compound	space group	method	formation energy per atom [eV per atom]
Fe6 Ge2 U3	Im-3m	ML-r2SCAN	-0.10
Ba2Rh2Mg	Immm	ML-r2SCAN	-0.24
Al2 C6 Ga1 Hf12 In3	Imm2	ML-r2SCAN	-0.76
Ag1 I6 Li2 Mn1	P1	ML-r²SCAN+U	-0.84